In place of calculations or measurements, all entries below give a machine-learned model's estimate of what the named method would yield. Some random noise has been added.

Applied to P on the Si sublattice at the interface between Ca and Si(111) (remark: an idealized interface), estimated r²SCAN gives the segregation energy per atom (most stable interface position minus a position inside the semiconductor) as -0.9 eV.
Turning to the Te-on-Ge substitution at the interface of Sc on Ge(110) (remark: an idealized interface), the estimated r²SCAN interfacial segregation energy amounts to -2.9 eV.
Density functional theory with estimated HSE06 puts the E_bind for neutral pair from neutral constituents (positive if bound) for Fe on Ge's site next to interstitial Au in zinc-blende SiGe (F-43m, an ordered alloy) at 1.5 eV.
Question: For Tl(0001) on TiC(001) (rock salt type) with a sheet density of 2.0e14 H atoms per cm² between them (remark: not checked against measurements), what is the separation energy per unit area (after relaxation, impurity kept on the side that minimizes the energy) in estimated r²SCAN? Answer: 0.9 J m-2.
Based on estimated r²SCAN, the interface segregation energy (lowest-energy interface site minus semiconductor bulk site) for the S_i defect placed at the NiB (relaxed from COD 9008947)-on-Si(110) interface (remark: an idealized interface) is estimated at -3.7 eV.
Note that the estimated r2SCAN+rVV10 relaxed interfacial work of separation for Ru(0001) bonded to Al2SiO5(001) (andalusite type) with 1/4 ML of C in between (remark: this method failed a lab check: a work of adhesion's change between two substrates) is about 1.05 J m-2.
Checked the estimated HSE06 E_b (neutral pair from neutral constituents, energy released on pairing) for Y on Ga's site next to interstitial Zn in zinc-blende GaSb (F-43m) and got 0.85 eV.
We consider Cu(111) on NiGe(111) (MnP type) with N at a coverage of 0.60 ML where the two meet (remark: not checked against measurements), for which the estimated r²SCAN relaxed interfacial work of separation is 0.7 J m-2.
With the estimated HSE06 functional, the binding energy of the complex (neutral defects, positive if bound) for a pair made of Cu at an interstitial site and substitutional Zr in germanium (Ge) works out to 2.46 eV.
With the estimated HSE06 functional, the pair binding energy (neutral pair from neutral constituents, positive = bound) for F on O's site next to interstitial Sc in MgO (Fm-3m) works out to 1.30 eV.
What does estimated r²SCAN give for the work of separation of VSi2(11-21) (C40 type) coated with Ag(111), with B at 1.9 atoms per nm² at the boundary (remark: not checked against measurements)? 1.9 J m-2.
System: Cu(111) in contact with MoO2(-101) (tugarinovite type) across an interface containing F at 4.9 atoms per nm² (remark: this method has passed no lab check, and failed one on pairs that react); functional: estimated r2SCAN+rVV10; relaxed adhesion energy (work per area to split the interface, minimized over which surface keeps the impurity): about 2.0 J m-2.
With estimated HSE06, the attachment energy (one extra neutral interstitial joining a neutral cluster, positive if bound) for an interstitial Zr atom attached to the Al4V cluster in diamond-cubic Ge is about 1.6 eV.
